Estimates, from a fitted model

For each compound: ML-estimated Debye temperature Θ_D [K]; ML-estimated formation enthalpy [eV/atom]; ML-estimated highest optical mode frequency [cm⁻¹]; ML-estimated bulk modulus B [GPa]
LuHBi: 188 -0.59 897 66
PSnSe₂: 187 -0.27 369 27
MnSiNi₂: 351 -0.44 300 170
MgP (magnesium phosphide): 462 -0.68 407 62
CdCu2: 257 -0.03 219 110
NbRhAs (niobium rhodium arsenide): 310 -0.67 296 190
TiAl4 (Im-3m): 535 -0.30 367 100
NbCu₂Si₂ (niobium copper silicide): 422 -0.37 457 160
intermetallic Ta₂W: 293 -0.06 195 230
BaTe5: 145 -0.67 153 22
Nb₇S₈ (niobium sulfide): 407 -1.13 398 160
GeIrPt5: 231 -0.17 226 260
Sc₀.₅Mn₀.₅PRh: 383 -1.02 413 170
cubic Cr₁₇O₁₅ (chromium oxide) (Pm-3m, #221): 535 -1.85 460 160
intermetallic Cs₂SrBi₂: 109 -0.70 142 16
intermetallic CaZnBi₂: 170 -0.50 176 42
intermetallic Ba₂RhIr₈: 213 -0.13 233 180
Ca₃Sr₃Si₂Ge₅: 306 -0.59 310 49
Mn₂.₆₆Rh₅B₁.₈₈C₀.₁₂: 356 -0.41 528 220
SmFeGa5 (P4/mmm): 349 -0.40 270 90
tetragonal GdB₂Ru₂N (I4/mmm, #139): 431 -0.75 898 220
Sn0.85Ge0.15Sb: 202 -0.07 136 48
Sm₂Pb₂O₇ (samarium lead oxide): 376 -2.32 648 160
SrAu₂P₂ (strontium gold phosphide): 218 -0.61 360 80